Estimates for ideal, clean interfaces

According to ML-predicted r2SCAN+rVV10, orthorhombic PdGe(011) on a perovskite YCrO3(001) substrate (remark: this method failed a lab check: work of separation) has a work of separation (WoS) of 1.28 J m⁻².

At the ML-predicted r2SCAN+rVV10 level, cubic C(111) on a cubic Xe(100) substrate shows a work of separation (WoS) of 0.31 J m⁻².

According to ML-predicted r2SCAN+rVV10, cubic LaMg2(110) on a CsCl-type SmRh(110) substrate has a work of separation (WoS) of 2.25 J m⁻².

At the ML-predicted r2SCAN+rVV10 level, fcc Al(110) on a hexagonal Sr(0001) substrate shows a work of separation (WoS) of 1.64 J m⁻².

At the ML-predicted r2SCAN+rVV10 level, tetragonal Nb3B2(100) on an orthorhombic BaPd(010) substrate shows a work of separation (WoS) of 2.13 J m⁻².

At the ML-predicted r2SCAN+rVV10 level, ferroelectric orthorhombic HfO2(100) on a monoclinic HfSe3(10-1) substrate shows a work of separation (WoS) of 0.71 J m⁻².

According to ML-predicted r2SCAN+rVV10, orthorhombic Cr3C2(001) on a fcc Al(100) substrate has a work of separation (WoS) of 3.93 J m⁻².

According to ML-predicted r2SCAN+rVV10, orthorhombic PtGe2(110) on a L12 ThRh3(100) substrate has a work of separation (WoS) of 4.33 J m⁻².

According to ML-predicted r2SCAN+rVV10, a film of Sc(0001) on V-terminated V2AlC(0001) (remark: this method has passed no lab check, and failed one on pairs that react) has an interfacial cleavage energy of 3.92 J m⁻².

According to ML-predicted r2SCAN+rVV10, R-3m RbHoS2(0001) on I-42d CuInSe2(101) has a work of separation (WoS) of 0.24 J m⁻².

At the ML-predicted r2SCAN+rVV10 level, cubic YB6(110) on a trigonal IrGe4(10-11) substrate shows a work of separation (WoS) of 1.73 J m⁻².

At the ML-predicted r2SCAN+rVV10 level, I41md TaP(103) on Fm-3m PrH2(110) shows a work of separation (WoS) of 1.73 J m⁻².

At the ML-predicted r2SCAN+rVV10 level, orthorhombic Ni2Ge(101) on a trigonal Hf2N2S(01-11) substrate (remark: this method failed a lab check: work of separation) shows a work of separation (WoS) of 1.58 J m⁻².

At the ML-predicted r2SCAN+rVV10 level, P6/mmm HfB2(0001) on I41/amd ThCl4(101) (remark: this method failed a lab check: work of separation) shows a work of separation (WoS) of 1.24 J m⁻².

At the ML-predicted r2SCAN+rVV10 level, tetragonal V8N(100) on a cubic TiIr3(100) substrate shows a work of separation (WoS) of 6.47 J m⁻².

At the ML-predicted r2SCAN+rVV10 level, hexagonal Pt2B(0001) on a hexagonal SrCuAs(0001) substrate (remark: this method failed a lab check: work of separation) shows a work of separation (WoS) of 1.63 J m⁻².